Estimated by a model fitted to DFT

## Ta2Se(001) grown on Ni3N(0001)
ML-estimated r²SCAN+rVV10 results
ideal work of separation (W_sep): 1.59 J m-2

## CaTi2O4(001) grown on Ti3Ge(110)
ML-estimated r²SCAN+rVV10 results
ideal work of separation (W_sep): 2.75 J m-2

## MgAg(110) grown on Ni(110)
ML-estimated r²SCAN+rVV10 results
ideal work of separation (W_sep): 2.87 J m-2

## Pnma K2SO4(001) on F-43m ZnS(110)
ML-estimated r²SCAN+rVV10 results
ideal work of separation (W_sep): 0.28 J m-2

## Ti3O(0001) grown on Rh2P(111)
ML-estimated r²SCAN+rVV10 results
ideal work of separation (W_sep): 4.5 J m-2

## InN(0001)A grown on K2PdCl6(111)
ML-estimated r²SCAN+rVV10 results
ideal work of separation (W_sep): 1.2 J m-2

## CoAl(110) on a MnP-structured NiGe(111) substrate
ML-estimated r²SCAN+rVV10 results
remark: this method has passed no lab check, and failed one on pairs that react
separation work: 3.02 J m-2

## F-43m TiCoSb(110) on Pm-3m TlBr(100)
ML-estimated r²SCAN+rVV10 results
ideal work of separation (W_sep): 0.64 J m-2

## FePd(001) grown on BaH2(100)
ML-estimated r²SCAN+rVV10 results
remark: this method failed a lab check: work of separation
ideal work of separation (W_sep): 2.05 J m-2

## NiAl(110) on ZrO2-ended BaZrO3(001) (cubic perovskite structure)
ML-estimated r²SCAN+rVV10 results
remark: this method failed a lab check: a work of adhesion's change between two substrates
separation work: 1.26 J m-2

## Pm-3m CsHgF3(100) on I4/mmm Ca4Sb2O(001)
ML-estimated r²SCAN+rVV10 results
ideal work of separation (W_sep): 2.39 J m-2

## P63/mmc Ti2GaN(0001) on Pnnm CuSe2(101)
ML-estimated r²SCAN+rVV10 results
ideal work of separation (W_sep): 4.38 J m-2

## TiN(100) grown on RuP2(010)
ML-estimated r²SCAN+rVV10 results
remark: this method failed a lab check: work of separation
ideal work of separation (W_sep): 1.64 J m-2

## ThP(100) grown on monoclinic Al2O3(100)
ML-estimated r²SCAN+rVV10 results
remark: this method failed a lab check: work of separation
ideal work of separation (W_sep): 0.57 J m-2

## TiB2(10-11) grown on NaN3(11-20)
ML-estimated r²SCAN+rVV10 results
remark: this method failed a lab check: work of separation
ideal work of separation (W_sep): 0.79 J m-2

## Fm-3m Al(100) on P63/mmc Zr(0001)
ML-estimated r²SCAN+rVV10 results
ideal work of separation (W_sep): 3.56 J m-2

## P6/mmm LaCu2(0001) on R-3 BiI3(01-12)
ML-estimated r²SCAN+rVV10 results
remark: this method failed a lab check: work of separation
ideal work of separation (W_sep): 2.02 J m-2

## Cmcm ZrSi2(010) on Pbcn FeAl3Si2(001)
ML-estimated r²SCAN+rVV10 results
ideal work of separation (W_sep): 3.04 J m-2

## Pnma PdSi(101) on P63/mmc Ru2B3(10-10)
ML-estimated r²SCAN+rVV10 results
ideal work of separation (W_sep): 3.12 J m-2

## Pd3Sn(111) grown on La2Pd2O5(100)
ML-estimated r²SCAN+rVV10 results
remark: this method failed a lab check: work of separation
ideal work of separation (W_sep): 1.06 J m-2

## ScAl3(110) grown on RbPrSe2(10-11)
ML-estimated r²SCAN+rVV10 results
remark: this method failed a lab check: work of separation
ideal work of separation (W_sep): 0.68 J m-2

## HgIn(01-12) grown on TiGe2(010)
ML-estimated r²SCAN+rVV10 results
ideal work of separation (W_sep): 1.32 J m-2

## Fd-3m Ge(110) on Fm-3m Rb2PtCl6(110)
ML-estimated r²SCAN+rVV10 results
ideal work of separation (W_sep): 0.57 J m-2

## HfIr3(100) grown on ThTe(100)
ML-estimated r²SCAN+rVV10 results
ideal work of separation (W_sep): 6.31 J m-2

## Nb2GaC(0001) grown on Pd2Si(10-10)
ML-estimated r²SCAN+rVV10 results
ideal work of separation (W_sep): 4.39 J m-2

## bcc W(110) grown on SrTiO3(110)
ML-estimated r²SCAN+rVV10 results
remark: this method failed a lab check: work of separation
ideal work of separation (W_sep): 2.03 J m-2

## Sn(110) grown on PdAs2(110)
ML-estimated r²SCAN+rVV10 results
ideal work of separation (W_sep): 1.49 J m-2

## P4/mbm V3B2(100) on P42/mnm IrO2(110)
ML-estimated r²SCAN+rVV10 results
ideal work of separation (W_sep): 4.45 J m-2

## Mo(100) grown on RbTbSe2(10-14)
ML-estimated r²SCAN+rVV10 results
remark: this method failed a lab check: work of separation
ideal work of separation (W_sep): 1.52 J m-2

## Cu(110) grown on Nb3Si2(100)
ML-estimated r²SCAN+rVV10 results
ideal work of separation (W_sep): 3.75 J m-2

## SrCN2(01-12) grown on PtP2(110)
ML-estimated r²SCAN+rVV10 results
ideal work of separation (W_sep): 0.88 J m-2

## WP2(010) grown on Te2SO7(010)
ML-estimated r²SCAN+rVV10 results
remark: this method failed a lab check: work of separation
ideal work of separation (W_sep): 0.17 J m-2